crystal	symmetry	method	largest longitudinal e [C/m²]
Ag₂BeSiSe₂S₂	Fmm2	ML-r2SCAN meta-GGA	0.2
Na₂HgGeS₄	Pmn2₁	ML-r2SCAN meta-GGA	0.5
PaPS	P213	ML-r2SCAN meta-GGA	0.4
ZnSeAlP	Cc	ML-r2SCAN meta-GGA	0.1
MgAl₄S₇	Pmn2₁	ML-r²SCAN and HSE06	0.2
FeCrSbO₆	P4₂nm	ML-r²SCAN+U and HSE06	0.3
Zn₂SeS	Cm	ML-r2SCAN meta-GGA	0.1
GaAl₂(AsO₄)₃	Pnn2	ML-r2SCAN meta-GGA	0.2
LiSrPO4	P61	ML-r2SCAN meta-GGA	0.1
LaTbS2F2	Fdd2	ML-r2SCAN meta-GGA	0.4
HgBe2Te3	Cc	ML-r²SCAN+rVV10 and r²SCAN	0.1
Ba2Ge5N8	Pmn21	ML-r2SCAN meta-GGA	0.2